Within ML-HSE06 hybrid DFT, La on Sr's site in Sr4BaO5 [I4/m] (remark: further charges may be stable) is found to have a (1+/0) CTL above the VBM of 4.40 eV. Within ML-HSE06 hybrid DFT, a H interstitial defect in VAgO₃ [Cm] (remark: further charges may be stable) is found to have a (1+/0) CTL above the VBM of 1.37 eV. Within ML-DD-RSH-CAM, an O antisite on the Hg site in ordered Hg₀.₂₅Mg₀.₇₅O [I-42m] (remark: further charges may be stable) is found to have a (1+/0) CTL above the VBM of 1.83 eV. A Ni vacancy in Ga₂Ni₂O₇ [Fd-3m] was studied in ML-r²SCAN with HSE06 band edges (remark: further charges may be stable), where its (1+/0) CTL above the VBM equals 1.37 eV. Within ML-HSE06 hybrid DFT, C on O's site in ZnGaON [Pca21] (remark: further charges may be stable) is found to have a (1+/0) CTL above the VBM of 0.83 eV. C replacing O in NbInO₄ [P2/c] was studied in ML-r²SCAN with HSE06 band edges (remark: further charges may be stable), where its (1+/0) CTL above the VBM equals 3.08 eV. Mn replacing Y in AlYAs₂ [Pna2₁] was studied in ML-r²SCAN with HSE06 band edges (remark: further charges may be stable), where its (1+/0) CTL above the VBM equals 0.07 eV. Hf replacing Al in Al₄Bi₂O₉ [Pbam] was studied in ML-r²SCAN with HSE06 band edges (remark: further charges may be stable), where its (1+/0) CTL above the VBM equals 3.62 eV. F replacing O in TlFeO₉Se₂ [P2₁2₁2₁] was studied in ML-HSE06 hybrid DFT (remark: further charges may be stable), where its (1+/0) CTL above the VBM equals 2.40 eV. Hf on Y's site in Y3Au3Sb4 [I-43d] was studied in ML-HSE06 hybrid DFT (remark: further charges may be stable), where its (1+/0) CTL above the VBM equals 0.96 eV. Zn replacing Cu in WCu₂S₄ [I-42m] was studied in ML-r²SCAN+rVV10 with HSE06 band edges (remark: further charges may be stable), where its (1+/0) CTL above the VBM equals 1.49 eV. Within ML-r²SCAN with HSE06 band edges, F replacing O in Nd₂H₄BrClO₄ [P2₁/m] (remark: further charges may be stable; 4f levels left out) is found to have a (1+/0) CTL above the VBM of 4.40 eV. A Cl vacancy in CsCl₃ [P2₁/m] was studied in ML-HSE06 hybrid DFT (remark: further charges may be stable), where its (1+/0) CTL above the VBM equals 1.78 eV. Within ML-DD-RSH-CAM, Te on Cd's site in CdIn2Te4 [P-42m] (remark: further charges may be stable) is found to have a (1+/0) CTL above the VBM of 0.51 eV. Within ML-DD-RSH-CAM, a Mo antisite on the Hf site in Mo₂HfO₈ [C2/c] (remark: further charges may be stable) is found to have a (1+/0) CTL above the VBM of 3.27 eV. An As interstitial in GaAsO₄ [Cmcm] was studied in ML-r²SCAN with HSE06 band edges (remark: further charges may be stable), where its (1+/0) CTL above the VBM equals 4.18 eV. Mn replacing Ga in ordered GaAs₀.₅P₀.₅ [P-4m2] was studied in ML-r²SCAN with HSE06 band edges (remark: further charges may be stable), where its (1+/0) CTL above the VBM equals 0.08 eV. A P vacancy in Na₃BP₂ [P2₁/c] was studied in ML-DD-RSH-CAM (remark: further charges may be stable), where its (1+/0) CTL above the VBM equals 2.28 eV. Within ML-DD-RSH-CAM, a F antisite on the La site in LaOF [Pnma] (remark: further charges may be stable) is found to have a (1+/0) CTL above the VBM of 2.23 eV. Within ML-r²SCAN with HSE06 band edges, a Li interstitial defect in Mo₂ZrO₈ [C2/m] (remark: further charges may be stable) is found to have a (1+/0) CTL above the VBM of 3.71 eV. A Mg interstitial in WMg₃O₆ [R-3] was studied in ML-DD-RSH-CAM (remark: further charges may be stable), where its (1+/0) CTL above the VBM equals 5.16 eV. Within ML-HSE06 hybrid DFT, Ca replacing Rb in USr₂Rb₃O₆ [C2/m] (remark: further charges may be stable) is found to have a (1+/0) CTL above the VBM of 3.14 eV. An Y vacancy in Y₃LuO₆ [C2] was studied in ML-HSE06 hybrid DFT (remark: further charges may be stable), where its (1+/0) CTL above the VBM equals 1.12 eV. Se replacing As in IrRhHf₂As₂ [Pm] was studied in ML-r²SCAN with HSE06 band edges (remark: further charges may be stable), where its (1+/0) CTL above the VBM equals 0.53 eV.